None of the values below was calculated or measured; each is a machine-learned estimate of what the named method would yield. Some random noise has been added.

For the relaxed film-substrate work of separation for Zn(0001) deposited over O at 10.4 atoms per nm² on AlF3(01-12) (rhombohedral trifluoride structure) (remark: not checked against measurements), the surrogate r2SCAN value is 0.4 J/m2.
The surrogate HSE06 prediction for the association energy (energy released on pairing, with all species neutral) of a single Re atom replacing W and Au at a site normally held by W in adjacent positions in the bulk 2H-WS2 lattice is about 0.5 eV.
Checked the surrogate r2SCAN interfacial dopant segregation energy for a single Mn interstitial sitting between the amorphous HfO2 film and the Si3Ge(001) surface (remark: an idealized interface; a learned potential made the glass) and got -0.1 eV.
Result for the nearest-neighbour configuration of the Y_Ti substitutional defect and the Ti vacancy in TiO2 (I41/amd), surrogate HSE06 level, defect-pair binding energy (all species neutral, positive for attraction): -0.64 eV.
If you need the neutral-interstitial binding energy for the defect in Si made by adding Ru at an interstitial site to the vacancy-centred Sb2V cluster, surrogate HSE06 gives 3.2 eV.
The entry for an interface between MoIr and SiGe(001) containing one Ag atom in an interstitial position (remark: an idealized interface) records the surrogate r2SCAN best-site segregation energy (interface minus semiconductor interior) as -2.6 eV.
Question: For a monovacancy with one B substituted in its first shell in Si after capturing Ta at an interstitial site, what is the attachment energy (one extra neutral interstitial joining a neutral cluster, positive if bound) in surrogate HSE06? Answer: 3.9 eV.
With surrogate HSE06, the association energy (energy released on pairing, with all species neutral) for the 1NN complex of one Ga atom in place of a host Hf atom with an empty Zr lattice site in Hf0.5Zr0.5O2 in hafnia's polar orthorhombic form, with Hf and Zr in alternate (001) planes is 0.3 eV.
The short answer is that the surrogate HSE06 interstitial binding energy (relative to the existing neutral cluster and a distant neutral interstitial, positive if bound) for one B atom in an interstitial position bound to the C3V cluster in silicon is 4.1 eV.
The work of separation (relaxed separated slabs minus the joined interface, per unit area, with the impurity on its preferred side) that surrogate r2SCAN+rVV10 assigns to the Sn(100)/V-ended 211 MAX-type V2AlC(0001) boundary decorated with N at an areal density of 13.1 nm^-2 (remark: this method has passed no lab check, and failed one on pairs that react) is 1.48 J/m2.
For the Sn/Si(111) heterointerface hosting the N interstitial (remark: an idealized interface), the segregation energy expected from surrogate r2SCAN is -1.02 eV.
Note that the surrogate HSE06 binding energy for Zn at an interstitial site with As substituting for O as its nearest neighbour in Sc2O3 (Ia-3) (remark: all defects neutral) is 3.83 eV.
The surrogate HSE06 number for the neutral complex binding energy of the 1NN complex of one Nb atom adsorbed on the sheet with one H atom adsorbed on the sheet in monolayer MoSe2 is 1.33 eV.
Method: surrogate HSE06; property: pair binding strength (energy by which the neutral pair lies below its separate neutral constituents); structure: the Mo_i defect and the Co-on-Ge substitution in adjacent positions in the germanium lattice; value: 2.03 eV.
The entry for a substitutional Ge atom at the plane of contact between PtIn2 and Si(001) (remark: an idealized interface) records the surrogate r2SCAN segregation energy (negative when the best interface site is more stable than a site inside the semiconductor) as -0.1 eV.
